A fitted model's guesses for possibly hypothetical materials

Task: estimate the ML-DFT (r2SCAN) result for Y3Si5 on InP(110).
Answer: interface energy -0.1 J/m²

Task: estimate the ML-DFT (r2SCAN) result for the pentatungsten trisilicide/silicon(111) metal-semiconductor junction, with Ir segregated at the interface.
Answer: interface energy 0.8 J/m²